Estimates for ideal, clean interfaces

Fd-3m PrMg2(111) on P-3m1 ZrS2(0001) by ML-r2SCAN+rVV10 (remark: this method failed a lab check: work of separation) -> W$_{sep}$ 1.9 J m-2
R-3m yttrium oxyfluoride (0001)/I-42d zinc cyanamide (110) stack by ML-r2SCAN+rVV10 -> W$_{sep}$ 0.5 J m-2
Pm-3n Mo$_3$Ge(100)/Im-3m tungsten(100) stack by ML-r2SCAN+rVV10 -> W$_{sep}$ 5.5 J m-2
C2/c lanthanum niobate (22-1)/P-42$_1$m barium trisulfide (100) stack by ML-r2SCAN+rVV10 -> W$_{sep}$ 0.8 J m-2
P4$_1$32 Nb$_3$Al$_2$C(100)/P4$_3$2$_1$2 zinc diphosphide (001) stack by ML-r2SCAN+rVV10 (remark: this method failed a lab check: work of separation) -> W$_{sep}$ 2.1 J m-2
P3$_1$21 IrGe$_4$(10-10)/P6$_3$/mmc titanium(10-10) stack by ML-r2SCAN+rVV10 -> W$_{sep}$ 3.9 J m-2
Pm-3m NbRh$_3$(100)/Pm-3m MgAu(111) stack by ML-r2SCAN+rVV10 -> W$_{sep}$ 3.2 J m-2
I23 bismuth silicon oxide (110)/Cmcm CaPtO$_3$(110) stack by ML-r2SCAN+rVV10 -> W$_{sep}$ 1.8 J m-2
Fm-3m scandium dodecaboride (110)/C2/c Ta$_6$S(10-1) stack by ML-r2SCAN+rVV10 -> W$_{sep}$ 5 J m-2
P6$_3$/mmc hafnium(0001)/Fm-3m rubidium fluoride (100) stack by ML-r2SCAN+rVV10 (remark: this method failed a lab check: work of separation) -> W$_{sep}$ 0.8 J m-2
Fm-3m NaCl(100) on I4/mmm Ba2HfS4(001) by ML-r2SCAN+rVV10 -> W$_{sep}$ 0.3 J m-2
I4/mmm molybdenum disilicide (110)/P-6m2 zirconium monotelluride (10-10) stack by ML-r2SCAN+rVV10 -> W$_{sep}$ 1.1 J m-2
R32 trinickel diselenide (01-12)/Fm-3m yttrium dodecaboride (110) stack by ML-r2SCAN+rVV10 -> W$_{sep}$ 1.8 J m-2
P4/mmm PdHg(101) on Im-3m Cs(100) by ML-r2SCAN+rVV10 -> W$_{sep}$ 1 J m-2
P2$_1$/m zirconium trisulfide (001)/Pn-3m cuprous oxide (110) stack by ML-r2SCAN+rVV10 -> W$_{sep}$ 0.8 J m-2
Fm-3m magnesium selenide (100)/Fd-3m magnesium indium sulfide (100) stack by ML-r2SCAN+rVV10 -> W$_{sep}$ 0.4 J m-2
P-3m1 tin disulfide (0001)/F-43m silicon carbide (110) stack by ML-r2SCAN+rVV10 -> W$_{sep}$ 0.9 J m-2
P21/m ZrTe3(001) on I4/mmm WSi2(001) by ML-r2SCAN+rVV10 -> W$_{sep}$ 0.9 J m-2
Cmcm Pd$_3$Te$_2$(110)/Immm Nb$_3$B$_4$(001) stack by ML-r2SCAN+rVV10 -> W$_{sep}$ 3.8 J m-2
Fm-3m actinium dihydride (111)/Fm-3m yttrium dihydride (111) stack by ML-r2SCAN+rVV10 -> W$_{sep}$ 0.8 J m-2
Pm-3m HoHg(100)/P-1 HZO(001) [baddeleyite (001)] stack by ML-r2SCAN+rVV10 (remark: this method failed a lab check: work of separation) -> W$_{sep}$ 2.9 J m-2
P6$_3$mc beryllium oxide (10-10)/I4$_1$/a strontium molybdate (001) stack by ML-r2SCAN+rVV10 -> W$_{sep}$ 0.7 J m-2
Pm-3m scandium trialuminide (100)/Pbam lead zirconate (001) stack by ML-r2SCAN+rVV10 (remark: this method failed a lab check: work of separation) -> W$_{sep}$ 1.8 J m-2
I4$_1$/amd thorium tetrachloride (001)/P4/nmm barium hydride chloride (001) stack by ML-r2SCAN+rVV10 -> W$_{sep}$ 0.3 J m-2
Pbam Ru$_5$Si$_3$(100)/I4/mmm Gd$_2$BiO$_2$(001) stack by ML-r2SCAN+rVV10 -> W$_{sep}$ 3.2 J m-2
Fm-3m cesium zirconium chloride (110)/Fd-3m bismuth stannate (110) stack by ML-r2SCAN+rVV10 -> W$_{sep}$ 0.4 J m-2
Im-3m cesium(110)/Fm-3m terbium monotelluride (100) stack by ML-r2SCAN+rVV10 -> W$_{sep}$ 0.5 J m-2
I4$_1$/amd yttrium disilicide (101)/Pmmn Ag$_3$Sn(001) stack by ML-r2SCAN+rVV10 -> W$_{sep}$ 1.7 J m-2
P6$_3$/mmc Ti$_2$GaC(10-10)/P6$_3$/mmc barium nickelate (10-10) stack by ML-r2SCAN+rVV10 (remark: this method failed a lab check: work of separation) -> W$_{sep}$ 1.8 J m-2
R-3m bismuth(0001)/P-3m1 calcium iodide (0001) stack by ML-r2SCAN+rVV10 (remark: this method failed a lab check: work of separation) -> W$_{sep}$ 0.2 J m-2
Pm-3n Mo3Si(111) on I4/mmm In(101) by ML-r2SCAN+rVV10 -> W$_{sep}$ 2.8 J m-2
Fd-3m iron(II,III) oxide (100)/Pm-3m Ti$_3$AlC(100) stack by ML-r2SCAN+rVV10 -> W$_{sep}$ 4.3 J m-2